# Machine-learning estimates (not calculations)

With ML-r2SCAN+rVV10, we obtain for Rb2Sr2AgP2S9 (I-4m2, tetragonal) a rate of change of the band gap with pressure of -26 meV/GPa.
With ML-r2SCAN meta-GGA, we obtain for AgHg2BS4 (Pmn21, orthorhombic) a rate of change of the band gap with pressure of 43 meV/GPa.
Calculations on LaNaO2 (R-3m, rhombohedral) with ML-r2SCAN meta-GGA yield a rate of change of the band gap with pressure of -1 meV/GPa.
Calculations on Ni2HfGeO6 (R3, rhombohedral) with ML-r2SCAN meta-GGA yield a rate of change of the band gap with pressure of 6 meV/GPa.
Calculations on BaHfN2 (Cmce, orthorhombic) with ML-r2SCAN meta-GGA yield a rate of change of the band gap with pressure of -9 meV/GPa.
With ML-r2SCAN meta-GGA, we obtain for RaSr5O6 (C2/m, monoclinic) a rate of change of the band gap with pressure of -12 meV/GPa.
With ML-r2SCAN+rVV10, we obtain for MgCuS (Pnma, orthorhombic) a rate of change of the band gap with pressure of 22 meV/GPa.
Calculations on pyrochlore Sc2Mn2O7 with ML-r2SCAN+U yield a rate of change of the band gap with pressure of 24 meV/GPa.
Calculations on GaVO4 (Cmmm, orthorhombic) with ML-r2SCAN meta-GGA yield a rate of change of the band gap with pressure of -1 meV/GPa.
With ML-r2SCAN meta-GGA, we obtain for CsBi5S8 (C2/m, monoclinic) a rate of change of the band gap with pressure of -26 meV/GPa.
Calculations on In8Ga8Sb2As7P7 (R-3m, rhombohedral) with ML-r2SCAN meta-GGA yield a rate of change of the band gap with pressure of 74 meV/GPa.
Calculations on NaHf2O5 (P-1, triclinic) with ML-r2SCAN+U yield a rate of change of the band gap with pressure of 5 meV/GPa.
With ML-r2SCAN meta-GGA, we obtain for Sr3CaPdO6 (R-3c) a rate of change of the band gap with pressure of 10 meV/GPa.
Calculations on Ra2CaC6O6N6 (R-3) with ML-r2SCAN meta-GGA yield a rate of change of the band gap with pressure of -7 meV/GPa.
With ML-r2SCAN+rVV10, we obtain for Ag3NbSe4 (P-43m, cubic) a rate of change of the band gap with pressure of 10 meV/GPa.
With ML-r2SCAN+rVV10, we obtain for Ba2LaGaS5 (Cmc21) a rate of change of the band gap with pressure of -25 meV/GPa.